Surrogate-model predictions

{"compound": "HfO2", "space_group": "P21/c", "system": "Ru interstitial [+2], monoclinic", "method": "estimated r2SCAN", "energy barrier for diffusion (excluding formation) [eV]": 3.8}
{"compound": "ZnS", "space_group": "F-43m", "system": "interstitial Co diffusion, zinc-blende, charge +1", "method": "ML-r2SCAN", "hopping barrier for long-range diffusion [eV]": 0.62}
{"compound": "Sc2O3", "space_group": "Ia-3", "system": "vacancy-mediated C_O (V_O partner) carrying total charge 0, bixbyite", "method": "ML-HSE06", "migration barrier [eV]": 2.32}
{"compound": "GaSb", "space_group": "F-43m", "system": "P(i) with charge 0, zinc-blende", "method": "estimated HSE06", "long-range migration barrier [eV]": 0.57}
{"compound": "AlAs", "space_group": "F-43m", "system": "+1 state of Ni_int, zinc-blende", "method": "surrogate HSE06", "diffusion barrier [eV]": 0.33}
{"compound": "bixbyite Y2O3", "system": "Cu atom at an interstitial site, q = +2", "method": "estimated r2SCAN", "hopping barrier for long-range diffusion [eV]": 1.29}
{"compound": "CdTe", "space_group": "F-43m", "system": "interstitial molybdenum diffusion, zinc-blende, charge +2", "method": "estimated HSE06", "long-range migration barrier [eV]": 0.93}
{"compound": "SiC", "space_group": "P63mc", "system": "Be migration by the interstitial mechanism, 4H, charge 0", "method": "surrogate HSE06", "diffusion barrier [eV]": 1.77}
{"compound": "ZrO2", "system": "+4 state of the Pd interstitial, tetragonal", "method": "ML-predicted HSE06", "hopping barrier for long-range diffusion [eV]": 2.72}
{"compound": "La2O3", "system": "interstitially diffusing Ta in the +5 charge state, hexagonal", "method": "ML-estimated HSE06", "long-range migration barrier [eV]": 1.88}
{"compound": "SnO", "space_group": "P4/nmm", "system": "Fe on interstitial sites [+2], tetragonal", "method": "surrogate r2SCAN", "migration barrier [eV]": 0.62}
{"compound": "GaN", "space_group": "P63mc", "system": "niobium hopping via vacancies, wurtzite, on Ga's site, paired with a vacancy of Ga, charge -3", "method": "ML-estimated HSE06", "migration barrier [eV]": 2.54}
{"compound": "YF3", "system": "mobile interstitial Cr [+2], orthorhombic", "method": "surrogate r2SCAN", "activation energy for migration [eV]": 1.49}
{"compound": "wurtzite AlN", "system": "N-site S with an adjacent N vacancy with charge -2", "method": "ML-estimated r2SCAN", "diffusion barrier [eV]": 5.03}
{"compound": "In2O3", "space_group": "Ia-3", "system": "interstitial B atoms carrying total charge +1, bixbyite", "method": "ML-estimated r2SCAN", "kinetic barrier to long-range diffusion [eV]": 1.6}
{"compound": "ZnO", "system": "Cu in interstitial configuration, q = +2, wurtzite", "method": "estimated r2SCAN", "hopping barrier for long-range diffusion [eV]": 0.57}
{"compound": "Ge", "space_group": "Fd-3m", "system": "Cl_i(-1), diamond-cubic", "method": "surrogate r2SCAN", "rate-limiting migration barrier [eV]": 1.24}
{"compound": "Al2O3", "space_group": "C2/m", "system": "tellurium hopping via vacancies, θ-phase, on O's site, paired with a vacancy of O, charge +2", "method": "ML-predicted r2SCAN", "energy barrier for diffusion (excluding formation) [eV]": 2.88}
{"compound": "ZnSe", "space_group": "F-43m", "system": "Pd migration by the interstitial mechanism, zinc-blende, charge +1", "method": "ML-HSE06", "energy barrier for diffusion (excluding formation) [eV]": 0.24}
{"compound": "zinc-blende BAs", "system": "Li on the B site paired with a B vacancy in charge state -3", "method": "ML-r2SCAN", "migration barrier [eV]": 3.49}
{"compound": "LiTaO3", "system": "Be interstitial [+2], rhombohedral", "method": "ML-estimated r2SCAN", "migration enthalpy [eV]": 1.01}
{"compound": "ZnTe", "space_group": "F-43m", "system": "Si migration by the vacancy mechanism, zinc-blende, on Te's site, paired with a vacancy of Te, charge -2", "method": "surrogate r2SCAN", "migration energy [eV]": 2.05}
{"compound": "Ga2O3", "space_group": "C2/m", "system": "Sb migration by the vacancy mechanism, β-phase, on Ga's site, paired with a vacancy of Ga, charge -3", "method": "estimated HSE06", "migration barrier [eV]": 2.33}
{"compound": "rutile SnO2", "system": "Mo interstitial in the +1 charge state", "method": "ML-estimated HSE06", "kinetic barrier to long-range diffusion [eV]": 1.12}
{"compound": "cuprite Cu2O", "system": "interstitial Zr [+2]", "method": "ML-r2SCAN", "long-range migration barrier [eV]": 0.74}